About these data: all values are estimated by a machine-learned model of the named method and are neither calculated nor measured. Some random noise has been added.

ML-estimated r²SCAN predicts the best-site segregation energy for one Se atom in place of a host Si atom at the buried interface of MoNi4-covered Si(111) (remark: an idealized interface) to be -1.9 eV.
When the Sb(0001)/Ni2Si(100) (Co2Si structure) interface with 10.8 H atoms per square nanometre (remark: not checked against measurements) is treated with ML-estimated r²SCAN, the interfacial work of separation (both surfaces relaxed, impurity retained by the one that binds it more strongly) is 0.4 J/m2.
The binding energy Eb (neutral pair from neutral constituents, > 0 is attractive) obtained with ML-estimated HSE for tin on a lattice site paired with tellurium on a lattice site in diamond cubic silicon (Fd-3m) is 0.71 eV.
For a system consisting of Ru(0001)/SrO(110) (rock salt structure) with 0.78 ML of O between film and substrate (remark: not checked against measurements), the ML-estimated r²SCAN relaxed work of separation is 0.9 J/m2.
Applied to the complex formed when an extra Zn atom between lattice sites joins a vacant site bordered by four Be in substitutional positions in diamond-cubic Ge (Fd-3m), ML-estimated HSE gives the interstitial detachment energy (cost of moving the added interstitial far from the cluster, all species neutral) as about 2.8 eV.
In the case of the N-Mo pair (NO–MoCe) in ceria (CeO2) (Fm-3m), the association energy (neutral defects, positive = bound) from ML-estimated HSE is 1.1 eV.
The ML-estimated HSE value of the E$_{b}$ (> 0 is attractive) for neutral pair from neutral constituents for a nearest-neighbor Ca$_{\mathrm{C}}$–N$_{\mathrm{i}}$ pair in cubic diamond (C) is about 3.29 eV.
The cluster binding energy (isolated neutral vacancy and dopants minus the neutral cluster) that ML-estimated HSE assigns to a dopant-vacancy complex of composition BeAs3V in Ge is about 5.31 eV.
Estimated segregation energy (minimum dopant energy over interface sites minus its energy within the semiconductor) for the Fe_i defect at the interface of Pt on Si(110) (remark: an idealized interface) (ML-estimated r²SCAN): -1.51 eV.
The ML-estimated r²SCAN data give the segregation energy (minimum dopant energy over interface sites minus its energy within the semiconductor) for Au at an interstitial site at the Si(111) face beneath a layer of Ta2Co (relaxed from COD 1524529) (remark: an idealized interface) as -3.1 eV.
